Neural-network predictions.

We ran ML-r2SCAN on Pt2ZnTl (R3m) and found that its modulus of rigidity is 31 GPa.
When SrLaGa10Mo4 (Immm) is calculated with ML-r2SCAN, the ΔEf is -0.3 eV atom⁻¹.
We ran ML-r²SCAN with HSE06's shift on amorphous Ni87Al13 oxynitride with 19% N (remark: a learned potential made the glass; this method failed a lab check) and found that its estimated Tauc bandgap Eg is 3.4 eV.
We ran ML-r²SCAN with HSE06 band edges on RhGa on Si(111), with segregated C (remark: this method failed a lab check) and found that its n-SBH is 0.7 eV.
When the Al0.5625Ga0.4375As0.0625P0.9375/In0.4375Al0.4375Ga0.125As0.3125P0.6875 heterojunction (substrate: In0.25Ga0.75As(001)) is calculated with ML-HSE06+SOC (remark: this method failed a lab check), the valence band offset of Al0.5625Ga0.4375As0.0625P0.9375 with respect to In0.4375Al0.4375Ga0.125As0.3125P0.6875 is 0.0 eV.
When Y6Sc3Te3Se4S2 (P2_1/m) is calculated with ML-r²SCAN+rVV10, the bulk modulus K is 76 GPa.
We ran ML-PBEsol on Hf8Ta4Zn3Au9 (Cmcm) and found that its bulk modulus K is 166 GPa.
We ran ML-r²SCAN+rVV10 on CaHf2Bi4Pb2S13 (Cmcm) and found that its effective mass of electrons is 0.4 m₀.
We ran ML-r2SCAN on ZrO2 with a Cu3Sb metal gate (remark: a learned potential made the glass; this method failed a lab check) and found that its gate electrode EWF is 4.3 eV.
When Zr3CoCrPdAl3 (P-6) is calculated with ML-r2SCAN, the bulk modulus K is 128 GPa.
When Na3Co(NO2)6 (R-3) is calculated with ML-r²SCAN+U, the effective mass of electrons is 9 m₀.
When Se4I2O15 (P1) is calculated with ML-r²SCAN and r²SCAN+rVV10, the static dielectric constant ε0 is 12.